Surrogate-model predictions

polar orthorhombic hafnium(IV) oxide (space group Pca2_1), Sc-Mn pair (Sc_Hf–Mn_i) | ML-estimated hybrid DFT (HSE06) (remark: shallow levels aren't counted) | transition level above valence band (-2/-3): 5.72 eV
m-zirconium(IV) oxide, Ba-Na pair (Ba_Zr–Na_i) | ML-hybrid DFT (HSE06) | binding energy (positive if they attract) (Ba_Zr(-2) + Na_i(+1) → Ba_Zr–Na_i(-1)): 0.65 eV